CsTlO2 (#10) / ML-r2SCAN, quasi-harmonic to first order / mean linear thermal expansion coefficient at 300 K from r2SCAN: 18.2 ppm/°C
Sc2ZrZn (#123) / ML-r2SCAN, quasi-harmonic to first order / mean linear thermal expansion coefficient at 300 K from r2SCAN: 10.5 ppm/°C
SbIF2 (#62) / ML-r2SCAN+rVV10, quasi-harmonic to first order / mean linear thermal expansion coefficient at 300 K from r2SCAN: 33.4 ppm/°C
YC (yttrium monocarbide) (#115) / ML-r2SCAN / average linear thermal expansion coefficient at 300 K: 6.9 ppm/°C
ordered Cd0.75Zn0.25S (#10) / ML-r2SCAN / average linear thermal expansion coefficient at 300 K: 5.7 ppm/°C
Ba2Hf4P2O15 (#12) / ML-r2SCAN, quasi-harmonic to first order / mean linear thermal expansion coefficient at 300 K from r2SCAN: 6.2 ppm/°C
Ba2SrLa12Nb6 (Imm2) / ML-r2SCAN, quasi-harmonic to first order / mean linear thermal expansion coefficient at 300 K from r2SCAN: 11.3 ppm/°C
CsFe(SO4)2 (#147) / ML-r2SCAN+U / average linear thermal expansion coefficient at 300 K: 19.5 ppm/°C
Au2Ir21B6 (Fm-3m) / ML-r2SCAN, quasi-harmonic to first order / mean linear thermal expansion coefficient at 300 K from r2SCAN: 7.4 ppm/°C
Sc6AlBa4 (#63) / ML-r2SCAN, quasi-harmonic to first order / mean linear thermal expansion coefficient at 300 K from r2SCAN: 15.2 ppm/°C
Mg6MnCoO8 (P4/mmm) / ML-r2SCAN / average linear thermal expansion coefficient at 300 K: 10.4 ppm/°C
UMn2Si2 (#139) / ML-r2SCAN / average linear thermal expansion coefficient at 300 K: 10.6 ppm/°C
Sr2Ge (I4/mmm) / ML-r2SCAN+rVV10 / average linear thermal expansion coefficient at 300 K: 17.2 ppm/°C
Cd3BaTe4 (#215) / ML-r2SCAN+rVV10 / average linear thermal expansion coefficient at 300 K: 5.5 ppm/°C
Cs8Zn12Te15Se5 (#36) / ML-r2SCAN+rVV10, quasi-harmonic to first order / mean linear thermal expansion coefficient at 300 K from r2SCAN: 16.7 ppm/°C
CaMg15Pd16 (#65) / ML-r2SCAN, quasi-harmonic to first order / mean linear thermal expansion coefficient at 300 K from r2SCAN: 15.5 ppm/°C